Machine-learning estimates, not calculations

1. monoclinic HfO2 (space group P21/c), B_Hf-Br_O complex: ML-estimated HSE06 (remark: shallow levels aren't counted) transition level for +2/0 relative to the VBM 1.13 eV